Fe4Ni3Sn4BO16 (Pnma, no. 62)
functional: ML-hybrid DFT (HSE06)
electronic dielectric constant: 4.49

RbV3O6(SeO3)2 (P63, no. 173)
functional: ML-DFT (r2SCAN)
high-frequency dielectric constant ε_∞ (r2SCAN): 4.07

Si10Ge5Se12O18 (P2/c, no. 13)
functional: ML-DFT (r2SCAN)
electronic dielectric constant: 3.36

SrTl3In3Te4Se14 (I-4)
functional: ML-r²SCAN and r²SCAN+rVV10
electronic dielectric constant: 10.3

CuAl2O4 (Imma, no. 74)
functional: ML-r²SCAN and HSE06
electronic dielectric constant: 3.45

ordered KRbZn0.5Hg0.5SnS4 (I-42m, no. 121)
functional: ML-hybrid DFT (HSE06)
electronic dielectric constant: 4.34

In2Ir2C3S9N12 (P-4)
functional: ML-r²SCAN and HSE06
electronic dielectric constant: 4.03

Sr2CrNbS6 (C2/m, no. 12)
functional: ML-r²SCAN and HSE06
electronic dielectric constant: 9.4

Sr2YAgSe4 (P2/m)
functional: ML-DFT (r2SCAN)
high-frequency dielectric constant ε_∞ (r2SCAN): 6.10

Be3Ta2N4 (P63/mmc, no. 194)
functional: ML-hybrid DFT (HSE06)
electronic dielectric constant: 9.1

LaFeO3 (Pbcm, no. 57)
functional: ML-hybrid DFT (HSE06)
electronic dielectric constant: 5.17

Rb2Mn3Te4 (Ibam)
functional: ML-r²SCAN+rVV10 and HSE06
electronic dielectric constant: 5.13

MnZnPbSe3 (P21)
functional: ML-hybrid DFT (HSE06)
electronic dielectric constant: 7.41

Zn3In2O6 (P1)
functional: ML-hybrid DFT (HSE06)
electronic dielectric constant: 3.94

SrZnCrFeO5 (P-1)
functional: ML-DFT (r2SCAN)
electronic dielectric constant: 4.89

AgPH2Se2 (P1, no. 1)
functional: ML-DFT (r2SCAN)
high-frequency dielectric constant ε_∞ (r2SCAN): 5.72